ML estimates for possibly hypothetical materials (not first-principles results)

Ba6V2Si5Te2N (space group P3m1) by ML-hybrid DFT (HSE06) => predicted band gap E_g 0.00 eV
ScPd in contact with AlGaN2(000-1) by ML-r2SCAN with HSE06 band edges (remark: this method failed a lab check) => barrier height Φ_Bn 1.52 eV
orthorhombic Y4SiN4 (space group No. 63) by ML-DFT (r2SCAN) => predicted band gap E_g 0.00 eV
hexagonal HfTiCBi (space group No. 186) by ML-DFT (r2SCAN) => predicted band gap E_g 0.00 eV